Compound, Space group, System, Functional, Remark, Result
AlxGa1−xAs (x = 0.6875)/Al0.625Ga0.375As0.4375Sb0.5625 on InAs0.1875P0.8125(001), -, -, ML-HSE06 + SOC, this method failed a lab check, CBO (second layer − the first layer) 0.38 eV
ZrSiSe/1L-HfS2 junction, -, -, ML-r2SCAN+rVV10, -, work per unit area to rigidly separate the interface 0.25 J m-2
Mg4Pd5Sn, P-31m, -, ML-r²SCAN, -, formation energy -0.67 eV per atom
(041)-oriented orthorhombic Ra2TiSi2O8 surface, Cmmm, from the bulk band edges, ML-HSE, -, VBM depth below vacuum 7.06 eV